- Ir₁₅KCs₂S₂₄ [C2/m, No. 12]: ML-r2SCAN meta-GGA energy separation to the next conduction band 0.1 eV
- CuGaAlO₄H [Pmn2₁, No. 31]: ML-r2SCAN meta-GGA energy separation to the next conduction band 1.1 eV
- GaSO3Cl2F [Cm]: ML-r²SCAN+rVV10 energy separation to the next conduction band 1.3 eV
- BeGa2Te4 [Cccm]: ML-r²SCAN+rVV10 energy separation to the next conduction band 0.8 eV
- Sc₂TiCs₂S₆ [C2/m, No. 12]: ML-r²SCAN+rVV10 energy separation to the next conduction band 0.2 eV
- RhGa₃O₆ [C2/m, No. 12]: ML-r2SCAN meta-GGA energy separation to the next conduction band 0.6 eV
- RbTaBr3Cl3 [R3m]: ML-r²SCAN+rVV10 energy separation to the next conduction band 0.0 eV
- MgTa₂O₁₁P₂ [C2/c, No. 15]: ML-r2SCAN meta-GGA energy separation to the next conduction band 0.0 eV
- IrAgO₂ [P6₃/mmc, No. 194]: ML-r2SCAN meta-GGA energy separation to the next conduction band 0.9 eV
- ordered Na₂AgI₀.₅Br₀.₂₅Cl₂.₂₅ [I-4m2, No. 119]: ML-r2SCAN meta-GGA energy separation to the next conduction band 1.3 eV
- Ru₃Mg₄Ca₄H₂₂ [P-43m, No. 215]: ML-r2SCAN meta-GGA energy separation to the next conduction band 0.3 eV
- HgK₆F₈ [R-3, No. 148]: ML-r2SCAN meta-GGA energy separation to the next conduction band 3.0 eV
- Tm₃La₅O₁₂ [Pnma, No. 62]: ML-r2SCAN meta-GGA energy separation to the next conduction band 0.2 eV
- ZnB2O4 [Imma]: ML-r2SCAN meta-GGA energy separation to the next conduction band 1.5 eV
- ZrBa₂Se₄ [P2₁/m, No. 11]: ML-r²SCAN+rVV10 energy separation to the next conduction band 0.2 eV
- ScHfC₂N₅ [P1, No. 1]: ML-r²SCAN+rVV10 energy separation to the next conduction band 0.6 eV
- Tb2AlInGe2TeO13 [P1]: ML-r2SCAN meta-GGA energy separation to the next conduction band 1.8 eV
- AgSrAs [I4/m, No. 87]: ML-r²SCAN+rVV10 energy separation to the next conduction band 0.5 eV
- Ga₄As₃O₁₃ [C2, No. 5]: ML-r2SCAN meta-GGA energy separation to the next conduction band 1.8 eV
- CdPrCs₃H₈ [I-4, No. 82]: ML-r2SCAN meta-GGA energy separation to the next conduction band 0.4 eV
- Ga3AlSb4 [I-42m]: ML-r²SCAN+rVV10 energy separation to the next conduction band 0.2 eV
- CaB₂Se₄ [R-3, No. 148]: ML-r2SCAN meta-GGA energy separation to the next conduction band 0.0 eV
- Ni₂NaSe₃ [R-3m, No. 166]: ML-r2SCAN meta-GGA energy separation to the next conduction band 0.6 eV
- Rb₂SbNbS₄ [P-6m2, No. 187]: ML-r2SCAN meta-GGA energy separation to the next conduction band 0.4 eV